These calculated values have been blurred a little, so none is exact

[approximate DFT-HSE06] 4H-SiC, C(Si)-Ge(Si) pair: binding energy (positive if they attract) (between neutral defects) = 0.25 eV
[approximate DFT-HSE06] monoclinic HfO2, Mg(Hf)-H(i) pair: transition level above valence band (-1/-3) = 4.79 eV
[approximate DFT-HSE06] hexagonal GeO2, F(O)-Y(Ge) pair (remark: the host may rearrange around F_O–Y_Ge(+2)): transition level below conduction band (+2/+1) = 4.24 eV
[approximate DFT-r2SCAN] diamond-cubic Ge (Fd-3m, #227), Si diffusing interstitially, net charge 0: migration barrier (in all three dimensions) = 0.14 eV
[approximate DFT-HSE06] wurtzite AlN (P6_3mc, #186), Y(Al)-Zn(Al) pair: binding energy (positive if they attract) (Fermi level at the valence band's top) = 0.01 eV
[approximate DFT-HSE06] α-quartz SiO2 (P3221), C on Si's site next to interstitial F (remark: C_Si–F_i(0) can rearrange into a lower defect; C_Si–F_i can rearrange into a lower defect; F_i can rearrange into a lower defect): binding energy (positive if they attract) (C_Si(0) + F_i(0) → C_Si–F_i(0)) = 1.04 eV
[approximate DFT-HSE06] zinc-blende ZnSe (F-43m, #216), v(Zn)-H(i) pair: binding energy (positive if they attract) (between neutral defects) = 3.15 eV
[approximate DFT-HSE06] molybdenite (MoS2) (P6_3/mmc, #194), F(S)-Re(Mo) pair (remark: the donor level of Re_Mo is probably too deep): binding energy (positive if they attract) (F_S(-1) + Re_Mo(0) → F_S–Re_Mo(-1)) = 0.4 eV
[approximate DFT-HSE06] β-Si3N4 (P6_3/m, #176), B(Si)-H(i) pair: binding energy (positive if they attract) (Fermi level at the conduction band's bottom) = -0.25 eV
[approximate DFT-r2SCAN] corundum Al2O3 (R-3c, #167), vacancy-assisted diffusion of substitutional S on O sites, net charge 0 (remark: At the highest saddle the closed shell isn't the lowest electronic state): migration barrier (within the (0 0 1) plane) = 4.91 eV
[approximate DFT-HSE06] zinc-blende AlAs (F-43m, #216), Si(Al)-H(i) pair: binding energy (positive if they attract) (Si_Al(+1) + H_i(+1) → Si_Al–H_i(+2)) = -0.67 eV
[approximate DFT-HSE06] HfZrO4 (Pc), Mg on Hf's site next to Sr on Hf's site, an ordered alloy (remark: the host may rearrange around Mg_Hf–Sr_Hf(+1)): transition level below conduction band (+1/0) = 4.65 eV
[approximate DFT-HSE06] c-Si, Al(Si)-Pt(Si) pair: binding energy (positive if they attract) (Al_Si(-1) + Pt_Si(+2) → Al_Si–Pt_Si(+1)) = 1.12 eV
[approximate DFT-HSE06] β-Ga2O3 (C2/m), Mo on Ga's site: transition level below conduction band (+2/+1) = 2.19 eV
[approximate DFT-HSE06] cubic CdTe, v(Te) center: transition level above valence band (+2/0) = 1.39 eV
[approximate DFT-r2SCAN] orthorhombic Si2N2O (Cmc2_1, #36), Ca diffusing interstitially, doubly positive: migration barrier (along [0 0 1]) = 1.15 eV